# Predictions of a model fitted to DFT for materials that may not exist

- BSe (space group R3m): ML-r2SCAN+D4 bulk modulus K 48 GPa
- HfTeO (space group I-4c2): ML-r2SCAN+D4 modulus of elasticity in shear 29 GPa
- tetragonal Ga4AuCu3Ca2 (space group P-4m2, No. 115): ML-DFT (r2SCAN) bulk modulus K 81 GPa
- Ga0.79Ti0.21O1.398N0.138 glass: ML-DFT (r2SCAN) (remark: a learned potential made the glass) predicted energy gap including band tails 2.8 eV
- 98SiO2-2MgO glass (mol%): ML-r2SCAN+rVV10 (remark: a learned potential made the glass) density ρ 2.2 g/cm3
- BaO (100) deposited on CaCd2As2 (0001): ML-r2SCAN+rVV10 (remark: this method failed a lab check) work of separation W_sep 0.8 J m⁻²
- monoclinic GaPr4As3 (space group P2/c, No. 13): ML-DFT (r2SCAN) ρ(300 K) 59 μΩ-cm
- Pb2SbI (space group R-3m), (0001) surface: ML-DFT (r2SCAN) E_vac − E_VBM 4.6 eV
- Gd15AcBi16O48 (space group R3): ML-MS2 predicted band-gap energy 2.7 eV
- corundum-type Nb2Mg4O9, aluminum in an interstitial position: an ML model of the study of a defect (r2SCAN, against HSE06's band edges) (remark: further charges may be stable) formation energy of the defect with the Fermi level at mid-gap, under growth conditions that favour it -0.9 eV
- Si2B62N18H18 glass (2.294 g/cm3): ML-r2SCAN+rVV10 (remark: a learned potential made the glass) formation energy E_f -0.2 eV/atom
- Ba3Er2O5I2 (space group I4/mmm), O migration by the vacancy mechanism, charge: -2, path: the easiest: ML-HSE06 on a learned potential's paths migration barrier 0.6 eV
- orthorhombic CdH18C21S2N14 (space group Cmc2_1, No. 36): ML-r2SCAN+rVV10 hole effective mass mp* 10 m_0
- orthorhombic RuMn (space group Pmma, No. 51), (101) surface: ML-DFT (r2SCAN) E_vac − EF 4.3 eV
- rhombohedral SnAg2BaSeS3 (space group R-3, No. 148): ML-r2SCAN+rVV10 (remark: without LO-TO splitting) ω_max(Γ) 348 cm⁻¹
- 61.3La2O3-38.7SiO2 glass (mol%): ML-DFT (r2SCAN) (remark: a learned potential made the glass) static dielectric constant 21